Rough figures, taken from calculations and perturbed at random

1. α-Al2O3 (space group R-3c), F occupying one O site adjacent to the Cl_O substitutional defect: approximate HSE06 energy of the 0/-2 transition below the conduction band bottom 1.04 eV
2. low quartz (SiO2), 1NN complex of one Zr atom in place of a host Si atom with an interstitial O atom: approximate HSE06 +2/+1 level below the conduction band minimum 6.48 eV
3. Hf0.5Zr0.5O2 in hafnia's polar orthorhombic form, with Hf and Zr in alternate (001) planes, single H interstitial adjacent to substitutional Sc on the Hf site: approximate HSE06 CBM-referenced depth of ε(+1/0) 4.71 eV
4. hafnon, HfSiO4, nearest-neighbor pair of titanium substituting for hafnium and a nitrogen atom occupying an oxygen site: approximate HSE06 +1/0 level below the conduction band minimum 5.75 eV